compound  theory  remark  result
interface of In₀.₄₃₇₅Ga₀.₅₆₂₅As₀.₁₈₇₅P₀.₈₁₂₅ with Al₀.₈₁₂₅Ga₀.₁₈₇₅As₀.₆₂₅Sb₀.₃₇₅, pseudomorphic on Hg₀.₅₆₂₅Mg₀.₄₃₇₅S(001)  ML-HSE06 + SOC  this method failed a lab check  electron barrier from In₀.₄₃₇₅Ga₀.₅₆₂₅As₀.₁₈₇₅P₀.₈₁₂₅ into Al₀.₈₁₂₅Ga₀.₁₈₇₅As₀.₆₂₅Sb₀.₃₇₅ 0.38 eV
interface of Al₀.₅Ga₀.₅N with In₀.₀₆₂₅Al₀.₉₃₇₅N, pseudomorphic on Al₀.₁₂₅Ga₀.₈₇₅N(0001)  ML-HSE06 + SOC  this method failed a lab check  electron barrier from Al₀.₅Ga₀.₅N into In₀.₀₆₂₅Al₀.₉₃₇₅N 0.39 eV
In0.9375Al0.0625P/In0.375Al0.625Sb on AlAs(001)  ML-HSE06 + SOC  this method failed a lab check  electron barrier from In₀.₉₃₇₅Al₀.₀₆₂₅P into In₀.₃₇₅Al₀.₆₂₅Sb 0.10 eV
InAs0.4375P0.5625/In0.3125Ga0.6875As on GaP(001)  ML-HSE06 + SOC  this method failed a lab check  electron barrier from InAs₀.₄₃₇₅P₀.₅₆₂₅ into In₀.₃₁₂₅Ga₀.₆₈₇₅As 0.26 eV
GaP/Al0.75Ga0.25P on AlP(001)  ML-HSE06 + SOC  this method failed a lab check  electron barrier from GaP into Al₀.₇₅Ga₀.₂₅P -0.40 eV
interface of In₀.₃₁₂₅Al₀.₄₃₇₅Ga₀.₂₅N with Al₀.₁₂₅Ga₀.₈₇₅N, pseudomorphic on Al₀.₅Ga₀.₅N(0001)  ML-HSE06 + SOC  this method failed a lab check  electron barrier from In₀.₃₁₂₅Al₀.₄₃₇₅Ga₀.₂₅N into Al₀.₁₂₅Ga₀.₈₇₅N 0.61 eV
interface of In₀.₉₃₇₅Ga₀.₀₆₂₅As₀.₉₃₇₅Sb₀.₀₆₂₅ with InP, pseudomorphic on In₀.₈₇₅Al₀.₁₂₅As(001)  ML-HSE06 + SOC  this method failed a lab check  electron barrier from In₀.₉₃₇₅Ga₀.₀₆₂₅As₀.₉₃₇₅Sb₀.₀₆₂₅ into InP 0.48 eV
interface of AlP with In₀.₃₁₂₅Ga₀.₆₈₇₅As, pseudomorphic on In₀.₇₅Ga₀.₂₅P(001)  ML-HSE06 + SOC  this method failed a lab check  electron barrier from AlP into In₀.₃₁₂₅Ga₀.₆₈₇₅As -0.08 eV
interface of In₀.₅Ga₀.₅Sb with Hg₀.₆₈₇₅Zn₀.₃₁₂₅S₀.₀₆₂₅Se₀.₅₆₂₅Te₀.₃₇₅, pseudomorphic on In₀.₅₆₂₅Al₀.₄₃₇₅As₀.₃₁₂₅Sb₀.₆₈₇₅(001)  ML-HSE06 + SOC  this method failed a lab check  electron barrier from In₀.₅Ga₀.₅Sb into Hg₀.₆₈₇₅Zn₀.₃₁₂₅S₀.₀₆₂₅Se₀.₅₆₂₅Te₀.₃₇₅ -0.72 eV
interface of Ge with Al₀.₉₃₇₅Ga₀.₀₆₂₅As, pseudomorphic on Si₀.₅Ge₀.₅(001)  ML-HSE06 + SOC  this method failed a lab check  electron barrier from Ge into Al₀.₉₃₇₅Ga₀.₀₆₂₅As -0.15 eV
InP0.8125Sb0.1875/Si0.59375Ge0.40625 on GaAs(110)  ML-HSE06 + SOC  this method failed a lab check  electron barrier from InP₀.₈₁₂₅Sb₀.₁₈₇₅ into Si₀.₅₉₃₇₅Ge₀.₄₀₆₂₅ 0.13 eV
interface of Al₀.₃₇₅Ga₀.₆₂₅N with In₀.₂₅Al₀.₇₅N, pseudomorphic on GaN(101̄0)  ML-HSE06 + SOC  this method failed a lab check  electron barrier from Al₀.₃₇₅Ga₀.₆₂₅N into In₀.₂₅Al₀.₇₅N -0.34 eV
interface of ZnSe with In₀.₄₃₇₅Ga₀.₅₆₂₅As, pseudomorphic on GaAs(110)  ML-HSE06 + SOC  this method failed a lab check  electron barrier from ZnSe into In₀.₄₃₇₅Ga₀.₅₆₂₅As -0.36 eV
interface of InAs₀.₅Sb₀.₅ with AlAs₀.₃₇₅Sb₀.₆₂₅, pseudomorphic on InAs(110)  ML-HSE06 + SOC  this method failed a lab check  electron barrier from InAs₀.₅Sb₀.₅ into AlAs₀.₃₇₅Sb₀.₆₂₅ 0.88 eV
interface of Hg₀.₅₆₂₅Cd₀.₄₃₇₅S₀.₇₅Se₀.₂₅ with Al₀.₆₂₅Ga₀.₃₇₅As₀.₆₈₇₅Sb₀.₃₁₂₅, pseudomorphic on InP(001)  ML-HSE06 + SOC  this method failed a lab check  electron barrier from Hg₀.₅₆₂₅Cd₀.₄₃₇₅S₀.₇₅Se₀.₂₅ into Al₀.₆₂₅Ga₀.₃₇₅As₀.₆₈₇₅Sb₀.₃₁₂₅ 1.43 eV
interface of Al₀.₁₂₅Ga₀.₈₇₅Sb with Al₀.₁₈₇₅Ga₀.₈₁₂₅Sb, pseudomorphic on InAs(001)  ML-HSE06 + SOC  this method failed a lab check  electron barrier from Al₀.₁₂₅Ga₀.₈₇₅Sb into Al₀.₁₈₇₅Ga₀.₈₁₂₅Sb 0.06 eV
Si0.96875Ge0.03125/Si0.15625Ge0.84375 on Si0.25Ge0.75(001)  ML-HSE06 + SOC  this method failed a lab check  electron barrier from Si₀.₉₆₈₇₅Ge₀.₀₃₁₂₅ into Si₀.₁₅₆₂₅Ge₀.₈₄₃₇₅ 0.73 eV
interface of In₀.₃₇₅Al₀.₅₆₂₅Ga₀.₀₆₂₅N with GaN, pseudomorphic on GaN(0001)  ML-HSE06 + SOC  this method failed a lab check  electron barrier from In₀.₃₇₅Al₀.₅₆₂₅Ga₀.₀₆₂₅N into GaN 0.46 eV
interface of Si₀.₄₃₇₅Ge₀.₅₆₂₅ with Si₀.₉₀₆₂₅Ge₀.₀₉₃₇₅, pseudomorphic on Si(001)  ML-HSE06 + SOC  this method failed a lab check  electron barrier from Si₀.₄₃₇₅Ge₀.₅₆₂₅ into Si₀.₉₀₆₂₅Ge₀.₀₉₃₇₅ -0.17 eV
interface of MgS₀.₅₆₂₅Te₀.₄₃₇₅ with Cd₀.₈₇₅Mg₀.₁₂₅S₀.₄₃₇₅Se₀.₅₆₂₅, pseudomorphic on GaSb(110)  ML-HSE06 + SOC  this method failed a lab check  electron barrier from MgS₀.₅₆₂₅Te₀.₄₃₇₅ into Cd₀.₈₇₅Mg₀.₁₂₅S₀.₄₃₇₅Se₀.₅₆₂₅ -1.23 eV
AlAs/In0.1875Ga0.8125As0.1875P0.8125 on GaAs(001)  ML-HSE06 + SOC  this method failed a lab check  electron barrier from AlAs into In₀.₁₈₇₅Ga₀.₈₁₂₅As₀.₁₈₇₅P₀.₈₁₂₅ 0.13 eV
interface of InP with In₀.₁₈₇₅Al₀.₅Ga₀.₃₁₂₅As, pseudomorphic on In₀.₅₆₂₅Al₀.₄₃₇₅P(001)  ML-HSE06 + SOC  this method failed a lab check  electron barrier from InP into In₀.₁₈₇₅Al₀.₅Ga₀.₃₁₂₅As 0.42 eV
interface of Al₀.₅Ga₀.₅As₀.₈₁₂₅Sb₀.₁₈₇₅ with GaAs, pseudomorphic on In₀.₈₇₅Al₀.₁₂₅As(001)  ML-HSE06 + SOC  this method failed a lab check  electron barrier from Al₀.₅Ga₀.₅As₀.₈₁₂₅Sb₀.₁₈₇₅ into GaAs -0.51 eV
interface of Al₀.₅₆₂₅Ga₀.₄₃₇₅As with In₀.₃₇₅Al₀.₅₆₂₅Ga₀.₀₆₂₅As, pseudomorphic on InP(110)  ML-HSE06 + SOC  this method failed a lab check  electron barrier from Al₀.₅₆₂₅Ga₀.₄₃₇₅As into In₀.₃₇₅Al₀.₅₆₂₅Ga₀.₀₆₂₅As -0.05 eV